Estimates, from a fitted model

For each compound: ML-estimated Debye temperature [K]; ML-estimated enthalpy of formation [eV atom⁻¹]; ML-estimated highest optical phonon frequency [cm⁻¹]; ML-estimated volume modulus [GPa]; ML-estimated rigidity [GPa]
Ir2.5Ga1.5 intermetallic: 283, -0.30, 250, 260, 80
ErAu3Sb7: 193, -0.28, 180, 73, 27
YRh2In intermetallic: 300, -0.77, 200, 140, 53
La9Cd4Ge4Ag3Se27: 213, -1.34, 270, 52, 24
InCsSb2O7: 347, -1.78, 870, 90, 48
Zr5Ge2.84Ru0.16: 358, -0.89, 280, 120, 77
SnCu2SrTe2Se2: 198, -0.70, 230, 40, 18
LaSn2Cu intermetallic: 252, -0.61, 190, 72, 32
PrAgSi2 (praseodymium silver silicide): 368, -0.55, 370, 90, 52
ErCo6Ge6 (erbium cobalt germanide): 460, -0.36, 340, 160, 100
Co15Rh2S15 (cobalt rhodium sulfide): 415, -0.52, 380, 110, 59
Hf2ZrNiPt2Al3: 319, -0.98, 340, 170, 80
Ge2CAu: 241, 0.38, 730, 100, 40
HfTaP (hafnium tantalum phosphide): 353, -1.05, 380, 190, 110
Na0.53K0.47Cl (sodium potassium chloride): 270, -2.20, 190, 21, 12
Fe0.85Cu0.15Pt: 304, -0.23, 250, 220, 80
PtBe4Sn intermetallic: 439, -0.27, 680, 140, 80
Te3RuO: 201, -0.49, 500, 52, 25
CrSiS3: 337, -0.86, 640, 40, 25
BaSiPt2: 200, -0.91, 350, 90, 31
V0.36Ga0.435Co0.145Se2: 213, -0.59, 360, 31, 17
ScSiSe3: 229, -1.23, 550, 38, 21
MnCd4Pb2O10 (manganese cadmium lead oxide): 313, -1.31, 630, 150, 46
LuPd2: 244, -0.87, 230, 140, 50